Q: What does ML-r2SCAN meta-GGA give for LiSrB3S6 [P1, no. 1]?
A: The shear modulus G is 12.0 GPa.

Task: estimate the ML-r2SCAN meta-GGA result for Sc6Ru5Ag(017) [Immm, no. 71].
Answer: electron work function 3.85 eV

Task: estimate the ML-G0W0 with spin-orbit coupling result for Ca4Al2Sb2Se3 [C2/m, no. 12].
Answer: estimated E_gap 1.48 eV

Task: estimate the ML-r2SCAN+rVV10 result for TmIn3(111) (Pm-3m) on top of NiSb(10-11) (P63/mmc) (remark: this method failed a lab check).
Answer: W_sep 2.18 J/m²